Machine-learning estimates, not calculations

surrogate r2SCAN+rVV10 predicts that the rhombohedral CdCl₂ (0001)/cubic ZnSe (111)A interface has a work of interfacial separation of 0.29 J/m2.